# A fitted model's guesses for materials that may not exist

compound  space group  functional  plasma frequency [eV]
MnPd6Al  #123  ML-DFT-r2SCAN  4.7
W2CoNiP4  #164  ML-DFT-r2SCAN  3.6